Machine-learning estimates, not calculations

Formula & Theory & Remark & Ideal work of separation [J/m2] \\
\hline
Ti$_3$Al(10$\bar{1}$0)/Fe(111) & ML-estimated r²SCAN+rVV10 & - & 4.54 \\
AgMg(110) coating on Al-terminated AlB$_2$(0001) (aluminium diboride type) & ML-estimated r²SCAN+rVV10 & this method has passed no lab check, and failed one on pairs that react & 1.94 \\
Cd(10$\bar{1}$0)/CsAu(110) & ML-estimated r²SCAN+rVV10 & this method failed a lab check: work of separation & 0.75 \\
Mo$_5$Si$_3$(100)/Ni(100) & ML-estimated r²SCAN+rVV10 & - & 5.1 \\
TaSe$_3$(10$\bar{2}$)/Y$_2$C$_3$(110) & ML-estimated r²SCAN+rVV10 & - & 1.99 \\
NdTe(100)/ScB$_2$(10$\bar{1}$1) & ML-estimated r²SCAN+rVV10 & - & 1.6 \\
PtSe$_2$(0001)/InBr(110) & ML-estimated r²SCAN+rVV10 & this method failed a lab check: work of separation & 0.34 \\
P63/mmc MnAs(10-10) on P6/mmm LaGa2(10-12) & ML-estimated r²SCAN+rVV10 & - & 1.7 \\